Learned estimates of DFT results for real and hypothetical materials:

Q: What does ML-r²SCAN with HSE06 band edges give for the point defect Fᵢ in trigonal SrAgIrF₆ (space group P-31c) (remark: further charges may be stable)?
A: The donor level (+/0) below Ec is 3.31 eV.

Task: estimate the ML-r²SCAN+rVV10 with HSE06 band edges result for hexagonal MoS₂ (0001) contacted by VB (111) (remark: this method failed a lab check).
Answer: p-type SBH 0.90 eV

Q: What does ML-HSE06 give for the (010) surface of Zn3Hf2O7 (space group Ccce) (from the bulk band edges)?
A: The electron affinity is 2.92 eV.

Q: What does ML-GW (G0W0@HSE06) give for tetragonal AgIn₂PS₂ (space group I-4m2)?
A: The predicted lowest direct energy gap with spin–orbit effects is 1.38 eV.

Q: What does ML-r2SCAN give for rhombohedral Sr₂Ti₁₅Ga₂ (space group R-3m)?
A: The imaginary permittivity ε″ at 633 nm is 22.7.

Q: What does ML-r2SCAN give for cubic TaFe₄AgPd₅W₂ (space group P-43m)?
A: The TCW is 401 K.

Task: estimate the ML-r²SCAN+rVV10 with HSE06 band edges result for the CdBr₂ (0001) [4H polytype]/La₂O₂S (0001) heterojunction.
Answer: band offset CBM(CdBr₂) − CBM(La₂O₂S) -2.59 eV

Task: estimate the ML-r²SCAN+rVV10 result for Al5H5O5 (space group I-42d).
Answer: electron DOS mass mde 0.83 m₀

Task: estimate the ML-r2SCAN result for monoclinic Ti₃PdO₈ (space group P2) (T = 300 K).
Answer: thermal diffusivity due to phonons 2.70 mm²/s

Q: What does ML-r2SCAN give for orthorhombic PtSnSb (space group Pmn2₁)?
A: The interband part of Im ε(ω) at a photon energy of 0.5 eV is 11.7.

Q: What does ML-r2SCAN give for hexagonal BaAg₂Al (space group P6₃/mmc)?
A: The C12 is 41 GPa.

Q: What does ML-r2SCAN give for trigonal Hf₁₀V₃Zn₃₀Cr₂ (space group P3)?
A: The cohesive energy including spin-orbit coupling is 3.03 eV atom⁻¹.

Q: What does ML-HSE06 give for monoclinic NaSrCaMg₂ScN₄ (space group P2₁/m)?
A: The predicted Eg (direct) is 2.88 eV.

Task: estimate the ML-r²SCAN+U result for rhombohedral Bi₂CaVO₆ (space group R3).
Answer: mean-field ordering temperature 3.0 K

Q: What does ML-r²SCAN+rVV10 give for ZrB₁₂ (111) on top of ZrSi₂ (001)?
A: The contact potential difference Φ(ZrB₁₂) − Φ(ZrSi₂) is 1.42 eV.

Q: What does ML-r2SCAN give for orthorhombic Sc₆IrAg₅ (space group Immm)?
A: The ΔEf with SOC is -0.42 eV atom⁻¹.